These calculated values have been blurred a little, so none is exact

GeO2, interstitial Fe, q = +2, α-quartz, unpaired electrons: 4 by approximate r2SCAN → rate-limiting migration barrier (along [0 0 1]) 0.11 eV
YOF (R-3m), vacancy-mediated Ti diffusion, rhombohedral, on Y's site, paired with a vacancy of Y, charge -2 by approximate r2SCAN (remark: In r2SCAN the search met a form with two or more host atoms on other elements' sites, 2.3 eV under the path's top; The lowest form's or the saddle's largest moves, in the smaller cell and then in HSE06, add up to over 0.8 Å, so HSE06's value is less sure) → rate-limiting migration barrier (within the (0 0 1) plane) 3.6 eV
diamond, Ge in interstitial configuration [0], unpaired electrons: 2 by approximate r2SCAN (remark: If the spin changes on the way, to 0 unpaired electrons, the barrier in r2SCAN could be as low as 7.22 eV, or lower if opposite spins part; If the spin changes on the way, to 0 unpaired electrons, the barrier in HSE06 could be as low as 7.20 eV, or lower if opposite spins part) → activation energy for migration (in all three dimensions) 7.71 eV
CaF2 (Fm-3m), interstitial B in the -1 charge state, fluorite-type, unpaired electrons: 2 by approximate r2SCAN → migration enthalpy (in all three dimensions) 0.5 eV